Predictions of a model fitted to DFT:

ML-r2SCAN meta-GGA run on CuNdSb2 [Cmcm] finished: free-carrier plasma frequency = 4.7 eV
ML-r²SCAN+rVV10 run on La0.71Si0.29O0.81N0.56 glass (remark: a learned potential made the glass) finished: per-atom formation energy = -2.7 eV atom⁻¹
ML-r²SCAN+rVV10 run on CdSnAs2(110) (I-42d) on top of LaP(100) (Fm-3m) (remark: this method failed a lab check) finished: work of separation per unit area = 0.8 J/m^2
ML-r2SCAN meta-GGA run on glassy Cu52Zr26Au15Si7 (remark: a learned potential made the glass) finished: mass density (ρ) = 9.4 g/cm³